Predictions of a model fitted to DFT for materials that may not exist (not simulated directly)

With ML-DFT (r2SCAN), we obtain for orthorhombic AlGaTm [Pnma] (remark: probably metallic, and in good metals electrons carry most of the heat) an amorphous limit of the lattice thermal conductivity of 0.77 W/m·K.
With ML-DFT (r2SCAN), we obtain for MnBeSi [P63/mmc] a bulk modulus B of 123 GPa.